Within ML-r2SCAN shifted to the HSE06 gap, Be5Zn5Cd2S6O6 (space group C2/m) is found to have a birefringence at a wavelength of 589 nm of 0.075.

KNa2CuPbCl6 (space group P-1) was studied in ML-r2SCAN+rVV10 shifted to the HSE06 gap, where its birefringence at a wavelength of 589 nm equals 0.059.